These calculated values have been blurred a little, so none is exact.

For a pair made of substitutional La on the Zr site and an O-site vacancy in ordered Hf0.5Zr0.5O2 (Pc, alloy with ordered site occupancy), the approximate DFT-HSE06 pair binding energy for neutral pair from neutral constituents (positive means attraction) is 4.4 eV.
In approximate DFT-r2SCAN, the relative energy of the most stable configuration found at 4.04 Å separation (q = -3, closest pair set to zero) associated with a pair made of substitutional N on the O site and substitutional Sr on the Hf site in ordered Hf0.5Zr0.5O2 (Pc, alloy with ordered site occupancy) is -0.21 eV.
Question: For trigonal germanium dioxide (10-10)/titanium dioxide (101) (I41/amd), what is the conduction band offset ΔEc (positive if lower in TiO2) in approximate r2SCAN+rVV10 with HSE06 band edges? Answer: about 1.0 eV.
What does approximate r2SCAN+rVV10 with HSE06 band edges give for the conduction band offset ΔEc (positive if lower in WSi2N4) of SiH on WSi2N4? about 0.11 eV.
For the (0/-1) acceptor level above the valence band for a pair made of substitutional Ti on the Si site and a H interstitial defect in β-trisilicon tetranitride, the approximate PBE0 value is 3.32 eV.
Within approximate DFT-r2SCAN, the diffusional activation energy for Cu migration by the vacancy mechanism in Pt (Fm-3m, fcc, on Pt's site, paired with a vacancy of Pt) comes to 1.94 eV.
For the Au3Cu/zinc oxide (10-10) metal-semiconductor junction (remark: this method failed its lab check), the φBn expected from approximate r2SCAN with HSE06 band edges is about 0.7 eV.
The approximate r2SCAN+rVV10 with HSE06 band edges valence band offset ΔEv (positive if lower in MoSTe) for MoSTe on WTeSe (remark: this method failed a lab check: barrier for holes) is -0.51 eV.
Here the valence band offset ΔEv (positive if lower in PtO2) for monolayer platinum dioxide stacked on monolayer hafnium nitride chloride (remark: this method failed a lab check: barrier for holes) is given by approximate r2SCAN+rVV10 with HSE06 band edges as 1.29 eV.
In approximate r2SCAN+rVV10, the work per unit area to separate the interface into two free surfaces associated with P-31m Ta2N(0001) on Fm-3m ZrB12(111) is about 8.9 J/m^2.
Next is the B-for-Si substitution at plane 2, site 2 (4-fold coordinated by Si) in a-Ni0.50Si0.50-on-Si contact sample 3, where approximate r2SCAN (VASP, relaxed) puts the change in electron Schottky barrier height at 0.36 eV.
In the case of interstitial Na at the Ge/Si(001) interface (sheet concentration of 1.69×10¹⁴ atoms/cm²), the solute energy difference (germanium interior minus silicon interior) from approximate DFT-HSE06 is about -0.17 eV.
